Neural-network predictions for real and hypothetical materials (not first-principles results):

Formula & Symmetry & System & Method & Remark & Result \\
\hline
amorphous As5Se74S21 & - & - & ML-r2SCAN & a learned potential made the glass & static dielectric constant ε0 7.33 \\
tetragonal Hf5Te4(110) on a tetragonal AlInAs2(112) [zincblende (110)] substrate & - & - & ML-r²SCAN+rVV10 & this method failed a lab check & W_sep 0.73 J/m² \\
TlSe & R3m & N on Se's site, in the growth that favours it most & ML-r²SCAN+rVV10 with HSE06 band edges & further charges may be stable & formation energy with the Fermi level at midgap 3.67 eV \\
columbite MgNb2O6(100) on an orthorhombic YCuS2(001) substrate & - & - & ML-r²SCAN+rVV10 & this method failed a lab check & W_sep 0.93 J/m² \\